None of the values below was calculated or measured; each is a machine-learned estimate of what the named method would yield. Some random noise has been added.

If ML-estimated r2SCAN is used for C40-type TaSi2(10-11) covered first with Mn at a dose of 1.4e15 cm^-2 and then with Sn(100) (remark: not checked against measurements), the resulting work of adhesion (energy per area to part the interface into relaxed surfaces, leaving the impurity where the energy is lower) is 2.71 J/m2.
If you need the work of separation after relaxation for Sn(100) deposited over S impurities at 8.9e14 cm⁻² on FeB-type TiSi(210) (remark: this method has passed no lab check, and failed one on pairs that react), ML-estimated r2SCAN+rVV10 gives 0.31 J/m2.
The relaxed separation energy per unit area obtained with ML-estimated r2SCAN+rVV10 for Rh(111) bonded to MgF2(101) (rutile structure) with 4.9 Cl atoms per square nanometre in between (remark: this method failed a lab check: a work of adhesion's change between two substrates) is about 0.2 J/m².
For the interface between Pt(001) and wurtzite-type ZnO(10-10) containing 8.4 atoms/nm² of Zr (remark: not checked against measurements), the relaxed film-substrate work of separation at the ML-estimated r2SCAN level of theory is 1.86 J/m2.
Next is Fe(110) bonded to bixbyite-type Sc2O3(110) with a sheet density of 4.4e14 C atoms per cm² in between (remark: not checked against measurements), where ML-estimated r2SCAN puts the relaxed separation work (lower of the values for leaving the impurity on the film or on the substrate) at 1.5 J/m2.
In this work, the interfacial work of separation for Ir(111) deposited over B at a coverage of 0.54 ML on ZrO2(001) (baddeleyite structure) (remark: this method failed a lab check: a work of adhesion's change between two substrates) at the ML-estimated r2SCAN+rVV10 level is 2.5 J/m2.
In this work, the relaxed film-substrate work of separation for the In(101)/B-ended TaB2(0001) (aluminium diboride structure) junction incorporating 5.4 atoms/nm² of Cr (remark: not checked against measurements) at the ML-estimated r2SCAN level is 1.92 J/m².
[ML-estimated r2SCAN+rVV10] The work of separation (relaxed separated slabs minus the joined interface, per unit area, with the impurity on its preferred side) for the Sn(100)-on-rock salt-type TaN(001) interface carrying Mn impurities at 1.2e15 cm⁻² (remark: this method has passed no lab check, and failed one on pairs that react) is 4.3 J/m2.
The ML-estimated r2SCAN+rVV10 relaxed work of separation (cost per unit area of detaching the film, with the impurity on the more favourable face) for the RuAl(110)-on-spinel-type MgAl2O4(001) interface carrying 6.9e14 atoms/cm² of F (remark: this method failed a lab check: a work of adhesion's change between two substrates) is 0.6 J/m2.
Note on Sn(100) on C49-type TiSi2(010) with 8.0 atoms of Cr per square nanometre where the two meet (remark: not checked against measurements): relaxed separation work (lower of the values for leaving the impurity on the film or on the substrate) with ML-estimated r2SCAN is 2.43 J/m2.
Q: What is the ML-estimated r2SCAN relaxed work of separation for Ag(111) bonded to Ti-ended 211 MAX-type Ti2SC(0001) with 11.3 H atoms per square nanometre in between (remark: not checked against measurements)? A: 1.0 J/m2.
The entry for the Cr(110)/Co2Si-type Ni2Si(100) interface after the addition of 11.6 Si atoms per square nanometre (remark: not checked against measurements) records the ML-estimated r2SCAN work of separation (relaxed separated slabs minus the joined interface, per unit area, with the impurity on its preferred side) as about 3.1 J/m2.
ML-estimated r2SCAN relaxed work of adhesion for the Ir(001)/pseudobrookite-type Ta3N5(011) interface with 6.2 atoms of C per square nanometre (remark: not checked against measurements): 1.32 J/m2.
ML-estimated r2SCAN puts the interfacial work of separation for the Rh(111)-on-MnP-type PtSi(011) interface carrying Al at 10.3 atoms per nm² (remark: not checked against measurements) at about 2.9 J/m2.
ML-estimated r2SCAN predicts the separation energy per unit area (after relaxation, impurity kept on the side that minimizes the energy) for Au(001) on ScB2(10-11) (aluminium diboride structure) with an amount of F equivalent to 1/2 ML between them (remark: not checked against measurements) to be 0.5 J/m2.
Note that the ML-estimated r2SCAN+rVV10 work of adhesion (energy per area to part the interface into relaxed surfaces, leaving the impurity where the energy is lower) for the AgMg(110)-on-CoSi2(111) (fluorite structure) interface carrying O impurities at 1.3e15 cm⁻² (remark: this method has passed no lab check, and failed one on pairs that react) is 3.8 J/m2.
We report the ML-estimated r2SCAN+rVV10 work of separation (relaxed separated slabs minus the joined interface, per unit area, with the impurity on its preferred side) for an interface holding C at 2.7 atoms per nm² between Pd(001) and β-silicon nitride-type Si3N4(0001) (remark: this method failed its lab check) as 1.9 J/m2.
